At the ML-DFT (r2SCAN) level, hexagonal In3 La2 Ni1 (space group P6_3/mmc, #194) shows a rms Fermi velocity of 3.65 ×10⁵ m/s.

At the ML-DFT (r2SCAN) level, IrCu4Zn5 (space group P4/mmm) shows a rms Fermi velocity of 9.3 ×10⁵ m/s.

According to ML-DFT (r2SCAN), trigonal Sb2 Sn3 (space group P-3m1, #164) has a rms Fermi velocity of 9.2 ×10⁵ m/s.

At the ML-DFT (r2SCAN) level, tetragonal Al1 C1 Ni1 Rh2 (space group P4/mmm, #123) shows a rms Fermi velocity of 3.07 ×10⁵ m/s.

According to ML-r2SCAN+rVV10, monoclinic Co6 P1 Sn4 (space group Cc, #9) has a rms Fermi velocity of 2.05 ×10⁵ m/s.

According to ML-DFT (r2SCAN), rhombohedral Hf2 Nb1 P1 (space group R-3m, #166) has a rms Fermi velocity of 4.14 ×10⁵ m/s.

At the ML-DFT (r2SCAN) level, BaCo2SbN (space group Cmcm) shows a rms Fermi velocity of 2.13 ×10⁵ m/s.

According to ML-DFT (r2SCAN), trigonal Al7 Ga1 Zn4 (space group P3m1, #156) has a rms Fermi velocity of 13.0 ×10⁵ m/s.

At the ML-DFT (r2SCAN) level, rhombohedral Ir1 Sb3 Sc4 (space group R-3m, #166) shows a rms Fermi velocity of 3.73 ×10⁵ m/s.

At the ML-DFT (r2SCAN) level, cubic Bi2 Mg6 N1 (space group Fm-3m, #225) shows a rms Fermi velocity of 5.73 ×10⁵ m/s.

At the ML-DFT (r2SCAN) level, TaNiIr (space group P63/mmc) shows a rms Fermi velocity of 4.37 ×10⁵ m/s.

At the ML-DFT (r2SCAN) level, Ba3Cu4Sn7 (space group C2/m) shows a rms Fermi velocity of 5.33 ×10⁵ m/s.

At the ML-DFT (r2SCAN) level, orthorhombic Mn1 Pd2 Rh6 Sb4 Ti5 (space group Immm, #71) shows a rms Fermi velocity of 2.28 ×10⁵ m/s.

According to ML-DFT (r2SCAN), Sr3AgIn (space group C2/m) has a rms Fermi velocity of 3.22 ×10⁵ m/s.

According to ML-DFT (r2SCAN), Mg3Rh2Ga3 (space group Pmmm) has a rms Fermi velocity of 6.93 ×10⁵ m/s.

At the ML-DFT (r2SCAN) level, monoclinic Au3 Ba2 Cr5 Ga7 Pd3 (space group P2_1/m, #11) shows a rms Fermi velocity of 3.45 ×10⁵ m/s.

According to ML-r2SCAN+rVV10, trigonal Bi1 Pt2 Te3 (space group P-3m1, #164) has a rms Fermi velocity of 6.98 ×10⁵ m/s.

At the ML-r2SCAN+rVV10 level, orthorhombic Ag2 Au1 Ba7 Hf1 N3 (space group C222, #21) shows a rms Fermi velocity of 2.50 ×10⁵ m/s.

According to ML-DFT (r2SCAN), Sc10CuGe2Rh4 (space group P4/mmm) has a rms Fermi velocity of 2.49 ×10⁵ m/s.

According to ML-DFT (r2SCAN), monoclinic Ca2 P1 V1 (space group P2_1/m, #11) has a rms Fermi velocity of 2.16 ×10⁵ m/s.

At the ML-DFT (r2SCAN) level, cubic Pd1 Sn2 (space group Fm-3m, #225) shows a rms Fermi velocity of 10.1 ×10⁵ m/s.

At the ML-DFT (r2SCAN) level, Ti2WB4 (space group Imm2) shows a rms Fermi velocity of 5.54 ×10⁵ m/s.

According to ML-DFT (r2SCAN), rhombohedral Au1 Ir3 La2 (space group R-3m, #166) has a rms Fermi velocity of 3.87 ×10⁵ m/s.

According to ML-DFT (r2SCAN), cubic N1 Pt2 Ta3 (space group P4_132, #213) has a rms Fermi velocity of 1.78 ×10⁵ m/s.

According to ML-DFT (r2SCAN), triclinic F1 La15 P12 Pd2 (space group P-1, #2) has a rms Fermi velocity of 2.25 ×10⁵ m/s.

According to ML-DFT (r2SCAN), monoclinic Si4 Y2 Zr3 (space group P2_1/c, #14) has a rms Fermi velocity of 2.31 ×10⁵ m/s.

According to ML-DFT (r2SCAN), hexagonal Al3 Co1 Ge2 Y3 (space group P-62m, #189) has a rms Fermi velocity of 4.50 ×10⁵ m/s.

At the ML-DFT (r2SCAN) level, orthorhombic La5 Si1 (space group Cmmm, #65) shows a rms Fermi velocity of 3.38 ×10⁵ m/s.

According to ML-DFT (r2SCAN), orthorhombic Ca1 Rh1 Zr1 (space group Cmcm, #63) has a rms Fermi velocity of 3.93 ×10⁵ m/s.

At the ML-DFT (r2SCAN) level, orthorhombic Mg2 Y3 Zn1 (space group Pnma, #62) shows a rms Fermi velocity of 2.31 ×10⁵ m/s.

According to ML-DFT (r2SCAN), orthorhombic Ga1 Sn2 Ta2 (space group Cmmm, #65) has a rms Fermi velocity of 5.09 ×10⁵ m/s.

According to ML-DFT (r2SCAN), La2PdFeSn4 (space group Amm2) has a rms Fermi velocity of 3.18 ×10⁵ m/s.